A fitted model's guesses for possibly hypothetical materials.

With ML-r2SCAN+rVV10 with HSE06 band edges, we obtain for the tetragonal CuAlSe$_{2}$(110)/tetragonal SnO$_{2}$(100) interface a valence band step from the substrate to the film of 2.8 eV.
With ML-r2SCAN with HSE06 band edges, we obtain for VNi2 on Si(110) (remark: this method failed a lab check) an n-type Schottky barrier height of 0.5 eV.
With ML-r2SCAN+rVV10 with HSE06 band edges, we obtain for the cubic AlP(110)/zinc-blende ZnTe(100) interface a valence band step from the substrate to the film of -0.8 eV.
With ML-r2SCAN and r2SCAN+rVV10, we obtain for Cs$_{2}$In$_{4}$HgTe$_{8}$ [Pm, No. 6] an optical dielectric constant of 7.2.